Surrogate-model predictions

The Li–N complex (Li_i–N_i) in diamond cubic silicon was studied in ML-estimated HSE06, where its binding energy (positive if they attract) (Fermi level at the conduction band's bottom) equals 1.37 eV.
Sn on Hf's site next to interstitial Co in monoclinic HfO2 in P21/c was studied in ML-predicted HSE06, where its binding energy (positive if they attract) (between neutral defects) equals 0.31 eV.
The Ta–C complex (Ta_Zr–C_i) in m-zirconia was studied in ML-estimated HSE06, where its binding energy (positive if they attract) (Fermi level at the host's own trapped hole's level) equals -0.46 eV.
Within ML-predicted HSE06, the Ag–vacancy complex (Ag_Ga–Vac_In) in monoclinic IGZO in #10 (ordered alloy phase) is found to have a binding energy (positive if they attract) (Ag_Ga(-1) + v_In(-3) → Ag_Ga–v_In(-4)) of -0.46 eV.
Within ML-predicted HSE06, the Mo–vacancy complex (Mo_Y–Vac_Y) in cubic yttrium oxide (remark: shallow levels aren't counted) is found to have a transition level below conduction band (+1/0) of 4.68 eV.
Within ML-estimated HSE06, the Ge–Ga complex (Ge_Ga–Ga_i) in beta-gallium oxide (remark: shallow levels aren't counted) is found to have a transition level above valence band (+4/+2) of 3.11 eV.
I on O's site next to In on Ge's site in rutile GeO2 in P42/mnm was studied in ML-HSE06, where its binding energy (positive if they attract) (I_O(+2) + In_Ge(-1) → I_O–In_Ge(+1)) equals 1.11 eV.
Within estimated r2SCAN, Pd interstitial migration in cubic zinc sulfide in #216 (zinc-blende, 2+ charge state) is found to have a migration barrier of 0.77 eV.
Within surrogate HSE06, the Al–N complex (Al_C–N_i) in 4H-silicon carbide (remark: shallow levels aren't counted) is found to have a transition level below conduction band (-1/-2) of 0.44 eV.
The Ca–Cu complex (Ca_Ga–Cu_i) in wurtzite gallium nitride in #186 was studied in ML-predicted HSE06, where its binding energy (positive if they attract) (between neutral defects) equals 3.6 eV.
The P–Na complex (P_O–Na_i) in α-quartz silica in #154 was studied in ML-predicted HSE06, where its binding energy (positive if they attract) (P_O(-1) + Na_i(+1) → P_O–Na_i(0)) equals 1.48 eV.
Within ML-predicted HSE06, the Be–Mg complex (Be_In–Mg_In) in bixbyite indium oxide (remark: shallow levels aren't counted) is found to have a transition level above valence band (0/-1) of 1.49 eV.
Sc on Al's site next to interstitial Fe in α-Al2O3 in R-3c was studied in ML-HSE06 (remark: shallow levels aren't counted), where its transition level above valence band (+2/+1) equals 3.07 eV.
Within ML-predicted HSE06, Ni on B's site next to Sr on B's site in cubic BAs in F-43m is found to have a binding energy (positive if they attract) (Ni_B(-1) + Sr_B(-1) → Ni_B–Sr_B(-2)) of -0.15 eV.
Within ML-HSE06, the C–Be complex (C_P–Be_i) in cubic gallium phosphide (remark: shallow levels aren't counted) is found to have a transition level above valence band (+1/-1) of 1.72 eV.
Within ML-estimated HSE06, the Mg–Re complex (Mg_Ga–Re_In) in CuAu-I ordered GaInAs2 (ordered alloy phase) is found to have a binding energy (positive if they attract) (Fermi level at the valence band's top) of 0.54 eV.